Compound, Symmetry, Functional, low-frequency dielectric constant
Hg4CdAs2I4, P21, ML-r2SCAN+rVV10 and HSE06, 12.7
Rb2In2Sn2TeO9, #139, ML-r²SCAN, 13.9
RbLiO, Pnma, ML-HSE06, 9.9
Ca2ErTaO6, #148, ML-r2SCAN and HSE06, 31.7
CsLaTa2O7, #2, ML-r²SCAN, 24.0
Al12Te6AsP9, #156, ML-r²SCAN, 10.4
CdBe2Te3, #9, ML-r2SCAN and r2SCAN+rVV10, 9.4
RaSr5Lu2Ni2O13, #156, ML-r2SCAN+U, 17.9
Sr2CuAg3Ge2S8, #160, ML-r2SCAN and r2SCAN+rVV10, 11.4
Tl2VTe3O12, #166, ML-r²SCAN, 27.6
Ca2BiInO6, #14, ML-r²SCAN, 19.5
MgCo3MnO8, #5, ML-r2SCAN+U and HSE06, 10.6
TaBSe4, I41/amd, ML-r²SCAN, 15.4
Ba3P2F4, #20, ML-r²SCAN, 13.0
Sr2CrFeTe4O12, #15, ML-r2SCAN+U, 12.3
AcYGe2SeO6, #43, ML-r2SCAN+U and HSE06, 12.8